KLiPt3Si2Ga3 (P4/nmm, No. 129) by ML-r2SCAN+rVV10 → cohesive energy of the solid 4.57 eV per atom